Output of a DFT surrogate for real and hypothetical materials (not calculations):

[ML-r²SCAN + spin-orbit coupling] Be2 Ge1 Te4 (I4̄2m, no. 121): SOC-induced valence-band spin splitting = 8.61 meV